Neural-network predictions for known or invented materials.

We ran ML-r2SCAN on PdPt8In2 [Fm-3m] and found that its bulk modulus is 222 GPa.

We ran ML-r2SCAN on Zn4MnTa4 [C2/m] and found that its predicted E_gap is 0.00 eV.

When Vac_Al migration in VPd6Al [P63/mmc] (path: the easiest) is calculated with ML-r2SCAN on a learned potential's paths, the diffusion energy barrier is 1.84 eV.

When a LaScO3/La0.5Y0.5Al0.5Lu0.5O3 heterostructure, strained to BiIn0.5Y0.5O3 (001) is calculated with an ML model of a dielectric-dependent hybrid+SOC (remark: this method failed a lab check), the conduction band offset (La0.5Y0.5Al0.5Lu0.5O3 relative to LaScO3) is 0.53 eV.

When the (11-22) face of Sc5Cl3C [P63/mcm] is calculated with ML-r2SCAN, the workfunction is 3.00 eV.

We ran ML-HSE06 on In2O(AsO4) [P-1] and found that its predicted E_gap is 2.88 eV.

We ran ML-r2SCAN on SrMoIr2 [P63/mmc] and found that its bulk modulus is 143 GPa.

We ran ML-r2SCAN+rVV10 on a film of L10 MnPt (101) on orthorhombic MoP2 (111) (remark: this method failed a lab check) and found that its interfacial work of separation is 2.94 J m-2.